* Cu5K10Mn5S12Se8 (P2_12_12_1): ML-HSE06 with spin-orbit coupling where it matters, over all directions average electron effective mass 2.18 mₑ
* a-ZrO2–Tc3Ir interface, with 2 interfacial O atoms per nm²: ML-r²SCAN (remark: a learned potential made the glass; this method failed a lab check) effective work function of the metal on the dielectric 4.48 eV
* Lu2Ni2O7 (Fd-3m), Mn on Lu's site, in the growth that favours it most: ML-r2SCAN with HSE06 band edges (remark: further charges may be stable) formation energy with the Fermi level at midgap 1.54 eV
* Ga0.5In0.5Sb/In0.25Ga0.75As0.3125Sb0.6875 interface, strained to GaSb (001): ML-HSE06+SOC (remark: this method failed a lab check) ΔEv (In0.5Ga0.5Sb relative to In0.25Ga0.75As0.3125Sb0.6875) 0.26 eV